Machine-learning estimates, not calculations

1. rhombohedral LaAlO3, substitutional Zr on the La site and substitutional Hf on the Al site on neighbouring sites: ML-predicted HSE06 neutral binding energy 0.4 eV
2. cubic Y2O3 in Ia-3, complex of a Fe atom occupying an Y site and substitutional La on the Y sublattice: estimated HSE06 binding energy with the Fermi level at the conduction band's bottom 0.14 eV
3. m-ZrO2, substitutional Ba on the Zr sublattice paired with a H interstitial: ML-HSE06 charge-conserving binding energy for Ba_Zr(-2) + H_i(-1) → Ba_Zr–H_i(-3) 0.13 eV
4. β-Ga2O3 in C2/m, Br_O-C_i complex: ML-estimated HSE06 pair binding energy (Br_O(+1) + C_i(+1) → Br_O–C_i(+2)) -0.72 eV
5. zinc-blende InP, interstitial N atom adjacent to As substituting for P: surrogate HSE06 pair binding energy for a Fermi level at the conduction band's bottom 0.12 eV
6. wurtzite ZnO, single Be interstitial in the first coordination shell of In at a site normally held by Zn: estimated HSE06 binding energy (attraction positive) for In_Zn(+1) + Be_i(+2) → In_Zn–Be_i(+3) -1.1 eV
7. SiGe, ordered as zinc blende (the real alloy is random), N_Si substitutional defect and B substituting for Si side by side: ML-predicted HSE06 binding energy (positive if they attract) (B_Si(-1) + N_Si(-1) → B_Si–N_Si(-2)) -0.23 eV
8. InGaZnO4 in P2/m, Ag-on-Zn substitution in the first coordination shell of the Li-on-Ga substitution, an ordered alloy: ML-estimated HSE06 binding energy evaluated at the valence band's top 0.3 eV
9. polar orthorhombic HfO2, Te on the O sublattice as a nearest neighbour of one Li atom in an interstitial position: ML-predicted HSE06 binding energy (positive if they attract) (Te_O(0) + Li_i(-1) → Te_O–Li_i(-1)) 0.81 eV
10. 3C-SiC, nearest-neighbour pair of substitutional Al on the Si site and Cu at an interstitial site: ML-predicted HSE06 pair binding energy at total charge 0 0.87 eV
11. Hf0.5Zr0.5O2 in hafnia's polar orthorhombic form, with Hf and Zr in alternate (001) planes, nearest-neighbour configuration of Mg substituting for Hf and the Be_Hf substitutional defect: ML-HSE06 binding energy for Be_Hf(0) + Mg_Hf(0) → Be_Hf–Mg_Hf(0) 1.99 eV
12. MgO in Fm-3m, beryllium at a magnesium site next to gallium in place of one magnesium atom: surrogate HSE06 complex binding energy, Be_Mg(0) + Ga_Mg(-1) → Be_Mg–Ga_Mg(-1) 0.85 eV
13. α-quartz SiO2 in P3221, extra, interstitial lithium atom paired with interstitial lithium: ML-estimated HSE06 binding energy evaluated at the conduction band's bottom 0.38 eV
14. fluorite CaF2, Ti substituting for Ca beside a Na atom occupying a Ca site: ML-predicted HSE06 fixed-charge binding energy (q = -2) -0.27 eV
15. bulk 2H-WSe2, C on Se's site next to interstitial Mn: ML-estimated HSE06 stabilization energy of the pair in C_Se(-1) + Mn_i(+1) → C_Se–Mn_i(0) 2.08 eV
16. diamond cubic Si, interstitial Cl next to interstitial Cu: ML-predicted HSE06 energy lowering upon pairing, Cl_i(+1) + Cu_i(+1) → Cl_i–Cu_i(+2) -0.06 eV
17. wurtzite AlN, interstitial K adjacent to W occupying one Al site: surrogate HSE06 binding energy (positive if they attract) (W_Al(-1) + K_i(+1) → W_Al–K_i(0)) 1.26 eV
18. h-BN in P63/mmc, Ca on B's site next to a vacancy of B: estimated HSE06 binding energy at E_F = the valence band's top 4.65 eV
19. α-Al2O3, complex of Ta on the Al sublattice and the Na-on-Al substitution at nearest-neighbour separation: surrogate HSE06 pair binding energy (Na_Al(-1) + Ta_Al(+2) → Na_Al–Ta_Al(+1)) 1.38 eV
20. 2H-MoS2 in P63/mmc, N interstitial in the first coordination shell of C at a site normally held by S: surrogate HSE06 binding energy for E_F pinned at the conduction band's bottom 1.63 eV
21. quartz-type GeO2, Mo on Ge's site next to N on O's site: ML-predicted HSE06 binding energy (positive if they attract) (Mo_Ge(0) + N_O(-1) → Mo_Ge–N_O(-1)) 0.48 eV
22. hexagonal La2O3 in P-3m1, C on La's site next to interstitial C: ML-estimated HSE06 charge-conserving binding energy for C_La(+1) + C_i(+2) → C_La–C_i(+3) 2.84 eV
23. β-Si3N4 in P63/m, first-neighbour pair formed by a single Zr atom replacing Si and Hf at a site normally held by Si: ML-predicted HSE06 binding energy evaluated at mid-gap 0.03 eV
24. tetragonal SrTiO3, fluorine substituting for oxygen beside a silver atom occupying a titanium site: surrogate HSE06 binding energy of the -2 complex 0.38 eV
25. CuAu-I ordered InGaAs2, Ge on the Ga sublattice directly beside one Ca atom in place of a host Ga atom, an ordered alloy: ML-HSE06 charge-conserving binding energy for Ca_Ga(-1) + Ge_Ga(+1) → Ca_Ga–Ge_Ga(0) 0.29 eV
26. wurtzite GaN in P63mc, 1NN complex of Br at a site normally held by N with Li occupying one Ga site: surrogate HSE06 E_B (neutral) 7.06 eV
27. α-SnO in P4/nmm, nearest-neighbour pair of an interstitial K atom and Cd on the Sn sublattice: surrogate HSE06 binding energy (positive if they attract) (Fermi level at the valence band's top) 0.17 eV
28. cubic diamond (C), substitutional Pt on the C site adjacent to the Pd-on-C substitution: surrogate HSE06 pair binding energy (Pd_C(-1) + Pt_C(0) → Pd_C–Pt_C(-1)) 3.99 eV
29. bixbyite In2O3, beryllium in place of one indium atom next to a H_i interstitial: ML-estimated HSE06 E_B (neutral) 2.57 eV
30. zinc-blende ZnS, C on S's site next to K on Zn's site: surrogate HSE06 binding energy at E_F = the valence band's top 2.01 eV
31. zinc-blende CdTe, first-neighbour pair formed by substitutional Sr on the Cd site and O at an interstitial site: estimated HSE06 binding energy when E_F lies at the conduction band's bottom 0.28 eV
32. sphalerite ZnSe, Ag occupying one Zn site adjacent to one Al atom in place of a host Zn atom: ML-HSE06 reaction energy gain for Ag_Zn(-1) + Al_Zn(+1) → Ag_Zn–Al_Zn(0) 0.46 eV